Machine-learning estimates, not calculations

compound, functional, remark, result
Cmcm CaSO4(100) on P63/mmc Sc2O2S(0001), ML-estimated r2SCAN+rVV10, -, ideal work of separation (W_sep) 0.7 J m-2
film of dititanium oxide (10-10) on La₂Pd₂O₅(110), ML-estimated r2SCAN+rVV10, this method failed a lab check: work of separation, ideal work of separation (W_sep) 5.33 J m-2
film of cubic cadmium selenide (110) on BaAgP(10-10), ML-estimated r2SCAN+rVV10, -, ideal work of separation (W_sep) 0.71 J m-2
film of Ir₃Si(101) on IrGe(001), ML-estimated r2SCAN+rVV10, -, ideal work of separation (W_sep) 3.46 J m-2
film of Pt₂Ge₃(100) on NaHoS₂(0001), ML-estimated r2SCAN+rVV10, this method failed a lab check: work of separation, ideal work of separation (W_sep) 0.82 J m-2
film of hafnium diselenide (0001) on YCuS₂(001), ML-estimated r2SCAN+rVV10, -, ideal work of separation (W_sep) 0.31 J m-2
Pnma SrRuO3(100) on Pm-3n V3Si(100), ML-estimated r2SCAN+rVV10, -, ideal work of separation (W_sep) 3.56 J m-2
film of CuRhO₂(10-14) on boron arsenate (100), ML-estimated r2SCAN+rVV10, -, ideal work of separation (W_sep) 1.2 J m-2
film of CoGa(110) on ScRh₃(111), ML-estimated r2SCAN+rVV10, -, ideal work of separation (W_sep) 3.65 J m-2
film of Co₂MnGe(110) on niobium monoxide (100), ML-estimated r2SCAN+rVV10, -, ideal work of separation (W_sep) 4.14 J m-2
potassium(110) on a lithium phosphate (110) substrate, ML-estimated r2SCAN+rVV10, this method failed a lab check: a work of adhesion's change between two substrates, separation work 0.39 J m-2
film of molybdenum disilicide (110) on sodium oxide (111), ML-estimated r2SCAN+rVV10, this method failed a lab check: work of separation, ideal work of separation (W_sep) 0.59 J m-2
film of titanium(0001) on titanium ditelluride (0001), ML-estimated r2SCAN+rVV10, -, ideal work of separation (W_sep) 2.08 J m-2
platinum(001) on an Al-terminated aluminum diboride (0001) substrate, ML-estimated r2SCAN+rVV10, "this method has passed no lab check, and failed one on pairs that react", separation work 5.86 J m-2
film of iron monoboride (210) on Ru₂Si(001), ML-estimated r2SCAN+rVV10, -, ideal work of separation (W_sep) 3.67 J m-2
film of ThNi₂(0001) on neodymium oxyselenide (0001), ML-estimated r2SCAN+rVV10, this method failed a lab check: work of separation, ideal work of separation (W_sep) 2 J m-2